KNaCo2Cu2F12 in C2/c | ML-r²SCAN+U and HSE06 | ε(0): 7.6
amorphous Si32Te35Se33 | ML-r²SCAN+rVV10 (remark: a learned potential made the glass) | mass per unit volume: 3.85 g/cm³